compound; symmetry; system; theory; remark; result
melt-quenched amorphous Y0.75Al0.25O0.629N0.581; -; -; ML-r2SCAN meta-GGA; a learned potential made the glass; low-frequency dielectric constant 18.9
Pt3Sn4(001) surface; C2/m; -; ML-RPBE; -; energy of chlorine adsorption with the revised Perdew–Burke–Ernzerhof (RPBE) functional -0.61 eV
V7Co6(0001) surface; R-3m; -; ML-r2SCAN meta-GGA; -; surface energy per unit area 2.70 J/m2
Ti2Pd/AlGaSb2 (110) Schottky junction; -; -; ML-r²SCAN with HSE06 band edges; this method failed a lab check; n-type Schottky barrier 0.34 eV
PtLaCu10; Pmmm; -; ML-r2SCAN meta-GGA; -; free-carrier plasma frequency 4.72 eV
GdYO3; Pnma; Gd migration by the vacancy mechanism, charge: 3, path: the easiest; ML-HSE06 on a learned potential's paths; -; barrier height for migration 3.16 eV
ZrV3Zn3Ga9; Amm2; -; ML-r2SCAN meta-GGA; -; bulk modulus B_0 109 GPa
Im-3m W (111)/I4/mmm Ba2SnO4 (001); -; -; ML-r²SCAN+rVV10; this method failed a lab check; interfacial work of separation 1.61 J/m2
Zn2SSb; P-4m2; -; ML-G0W0 with spin-orbit coupling; -; predicted E_gap 0.57 eV
La3ZnGaS7(10-11) surface; P63; -; ML-r2SCAN meta-GGA; -; surface energy per unit area 0.69 J/m2
V3Y/a-HfO2 stack; -; -; ML-r2SCAN meta-GGA; a learned potential made the glass; unrelaxed W_sep 3.51 J/m2
SrCdO2; Pnma; neutral vacant O site, under oxygen-rich conditions; ML-r2SCAN meta-GGA; -; defect formation enthalpy ΔH_f 3.79 eV
NdNiPb; Pnma; -; ML-r2SCAN meta-GGA; -; bulk modulus B_0 79 GPa
VSe2–ML ZrNCl interface; -; -; ML-r²SCAN+rVV10; -; unrelaxed work of adhesion 0.24 J/m2
HfSi2O6; C2/c; T/K = 300; ML-r2SCAN meta-GGA; -; isotopically pure lattice thermal conductivity 9.9 W m-1 K-1
Cd4As3S(102) surface; I-42m; -; ML-r²SCAN+rVV10; -; surface energy per unit area 0.47 J/m2